{"formula": "Na₃LiSb₂O₇", "sg": "C222₁", "xc": "ML-DFT (r2SCAN)", "clamped-ion dielectric permittivity ε(∞)": 3.1}